According to ML-r2SCAN+rVV10, amorphous Sn67In25Se8 oxide (remark: a learned potential made the glass) has a formation energy relative to the pure elements of -1.74 eV atom⁻¹.

At the ML-r2SCAN+rVV10 level, glassy Hf20.6Si10.2Al3O66.2 (remark: a learned potential made the glass) shows a formation energy relative to the pure elements of -3.42 eV atom⁻¹.

At the ML-r2SCAN+rVV10 level, glassy Hf18.4Si13.3Mg2.4O65.9 (remark: a learned potential made the glass) shows a formation energy relative to the pure elements of -3.36 eV atom⁻¹.

According to ML-r2SCAN+rVV10, glassy ZnSiSe (atomic ratio Zn:Si:Se = 23:29:48) (remark: a learned potential made the glass) has a formation energy relative to the pure elements of -0.38 eV atom⁻¹.

According to ML-r2SCAN+rVV10, glassy LaSbTeSe (atomic ratio La:Sb:Te:Se = 36:30:26:8) (remark: a learned potential made the glass) has a formation energy relative to the pure elements of -1.09 eV atom⁻¹.

At the ML-r2SCAN+rVV10 level, glassy SiC0.282 (ρ = 2.244 g/cm³) (remark: a learned potential made the glass) shows a formation energy relative to the pure elements of 0.33 eV atom⁻¹.

At the ML-r2SCAN+rVV10 level, amorphous In53Zn32Si15 oxide (remark: a learned potential made the glass) shows a formation energy relative to the pure elements of -1.93 eV atom⁻¹.

According to ML-r2SCAN+rVV10, glassy La19Hf10.2Zr7.3O63.5 (remark: a learned potential made the glass) has a formation energy relative to the pure elements of -3.75 eV atom⁻¹.

At the ML-r2SCAN+rVV10 level, amorphous Hf65Nb21Zr8Sc6 oxide (remark: a learned potential made the glass) shows a formation energy relative to the pure elements of -3.54 eV atom⁻¹.

According to ML-r2SCAN+rVV10, glassy GeC (atomic ratio Ge:C = 65:35, ρ = 2.342 g/cm³) (remark: a learned potential made the glass) has a formation energy relative to the pure elements of 0.41 eV atom⁻¹.

According to ML-r2SCAN+rVV10, amorphous Ni68Sr32 oxide (remark: a learned potential made the glass) has a formation energy relative to the pure elements of -1.87 eV atom⁻¹.

At the ML-r2SCAN+rVV10 level, amorphous W37Si36Ti27 oxide (remark: a learned potential made the glass) shows a formation energy relative to the pure elements of -2.69 eV atom⁻¹.

At the ML-r2SCAN+rVV10 level, glassy SnTeSe (atomic ratio Sn:Te:Se = 7:33:60) (remark: a learned potential made the glass) shows a formation energy relative to the pure elements of 0.01 eV atom⁻¹.

According to ML-r2SCAN+rVV10, glassy SnGeTeSe (atomic ratio Sn:Ge:Te:Se = 10:30:39:21) (remark: a learned potential made the glass) has a formation energy relative to the pure elements of -0.07 eV atom⁻¹.

According to ML-r2SCAN+rVV10, glassy Zr19Si8.6Y6.9O65.5 (remark: a learned potential made the glass) has a formation energy relative to the pure elements of -3.53 eV atom⁻¹.

At the ML-r2SCAN+rVV10 level, glassy LaN (atomic ratio La:N = 95:5, ρ = 2.399 g/cm³) (remark: a learned potential made the glass) shows a formation energy relative to the pure elements of 0.00 eV atom⁻¹.